Estimated by a model fitted to DFT

We ran ML-HSE06 on B occupying one Mo site paired with substitutional Zr on the Mo site at nearest-neighbour distance in bulk 2H-MoS2 (remark: shallow levels aren't counted) and found that its depth of the -2/-3 level below the CBM is 0.34 eV. We ran ML-predicted HSE06 on an extra Hf atom between lattice sites paired with Na substituting for Zr at nearest-neighbour distance in HfZrO4 [Pc] (an ordered alloy) (remark: shallow levels aren't counted) and found that its distance of the -1/-2 level below the conduction band is 0.6 eV. When the Ge_Ti-P_Sr pair in antiferrodistortive SrTiO3 is calculated with surrogate HSE06 (remark: shallow levels aren't counted), the transition level below conduction band (+3/+1) is 1.46 eV. We ran estimated HSE06 on a nearest-neighbor pair of a W atom occupying an In site and Hf substituting for Zn in InGaZnO4 [P2/m] (an ordered alloy) (remark: shallow levels aren't counted) and found that its depth of the +3/+2 level below the CBM is 0.09 eV. We ran estimated HSE06 on substitutional Pd on the Si site with an extra Li atom between lattice sites as its nearest neighbour in Si-I (remark: shallow levels aren't counted) and found that its ε(+1/0) measured down from the conduction band edge is 0.65 eV. When Sn on Ga's site next to interstitial C in β-Ga2O3 [C2/m] is calculated with ML-predicted HSE06 (remark: shallow levels aren't counted), the charge transition level (+3/+2) below the conduction band minimum is 2.12 eV. We ran ML-predicted HSE06 on a Zr_Al substitution next to interstitial Li in α-Al2O3 [R-3c] (remark: shallow levels aren't counted) and found that its +1/0 level below the conduction band minimum is 1.75 eV. We ran estimated HSE06 on an As_Se substitution beside Ag substituting for W in bulk 2H-WSe2 (remark: shallow levels aren't counted) and found that its transition level below conduction band (0/-1) is 0.89 eV. We ran surrogate HSE06 on the complex formed by substitutional F on the Si site and substitutional vanadium on the Si site in 4H-SiC (remark: shallow levels aren't counted) and found that its (+2/+1) double donor level below the conduction band is 2.28 eV. When a silver atom occupying a magnesium site next to lanthanum replacing a magnesium atom in periclase (MgO) is calculated with estimated HSE06 (remark: shallow levels aren't counted), the charge transition level (+2/+1) below the conduction band minimum is 6.16 eV. We ran surrogate HSE06 on Re on Si's site next to S on N's site in beta-Si3N4 (remark: shallow levels aren't counted) and found that its distance of the -2/-3 level below the conduction band is 0.03 eV. We ran ML-predicted HSE06 on a Na atom occupying a Hf site next to a N_i interstitial in monoclinic HfO2 (remark: shallow levels aren't counted) and found that its -1/-2 thermodynamic level below the CBM is 2.88 eV. When Li at an interstitial site with Br occupying one Si site as its nearest neighbour in zinc-blende SiGe (an ordered alloy) is calculated with surrogate HSE06 (remark: shallow levels aren't counted), the +2/+1 level below the conduction band minimum is 0.68 eV. When P replacing a Hf atom beside an In_Hf substitution in hafnon, HfSiO4 is calculated with ML-predicted HSE06 (remark: shallow levels aren't counted), the E_C − ε(+1/0) is 6.9 eV. When the Na_Sn substitutional defect in the first coordination shell of Zn occupying one Sn site in rutile SnO2 is calculated with surrogate HSE06 (remark: shallow levels aren't counted), the transition level below conduction band (-1/-2) is 1.29 eV. We ran estimated HSE06 on a Be_i interstitial beside tantalum at a zirconium site in monoclinic ZrO2 (remark: shallow levels aren't counted) and found that its transition level below conduction band (-1/-2) is 0.08 eV.